Estimates, from a fitted model

Each compound, then its ML-estimated formation enthalpy [eV per atom]
SmO6: -1.15
CaHg2I4Cl2: -0.99
V0.92Fe0.08OF3: -2.68
HoO2: -3.39
Sr3Rh4O9: -1.86
TaSm3H8BrN7: -0.95
Ta5S2: -0.61
Tl5SnSb3Cl30: -0.90
SrBi2F8: -2.86
MgB2O4 (magnesium metaborate): -2.91
MgGa3: -0.12
Li6Si3IF23: -3.04
GeSb (germanium antimonide): -0.02
Fe2Pt3 (R-3m, rhombohedral): -0.23
Gd0.15Sm0.85CoO2.982: -2.63
Cs2Ta4O11: -2.97